Estimated by a model fitted to DFT

monoclinic ZrO2, In on Zr's site next to Y on Zr's site by surrogate HSE06 -> binding energy for In_Zr(-1) + Y_Zr(-1) → In_Zr–Y_Zr(-2) -0.12 eV